Neural-network predictions for real and hypothetical materials (not first-principles results):

crystal; space group; method; remark; result
hexagonal GdPdZn; No. 189; ML-r²SCAN; -; lowest principal unscreened plasma frequency 3.0 eV
Mo2N/c-BN(001); -; ML-r2SCAN with HSE06 band edges; this method failed a lab check; hole Schottky barrier 2.2 eV